Machine-learning estimates, not calculations

Formula, Symmetry, System, Functional, Remark, Result
alpha-Al₂O₃, No. 167, Hf atom occupying an Al lattice site complexed with an I atom occupying an O lattice site, estimated HSE06, shallow levels aren't counted, transition level (4+/3+) above Ev 0.13 eV
zinc-blende BN, -, C atom occupying a N lattice site complexed with a Re atom occupying a B lattice site, estimated HSE06, shallow levels aren't counted, donor level (+/0) above Ev 3.7 eV
rutile GeO2, P42/mnm, Al on Ge's site next to As on O's site, estimated HSE06, shallow levels aren't counted, transition level (2+/0) above Ev 1.77 eV
diamond cubic Si, Fd-3m, interstitial F next to interstitial Fe, ML-estimated HSE06, shallow levels aren't counted, double donor level (2+/+) above Ev 0.1 eV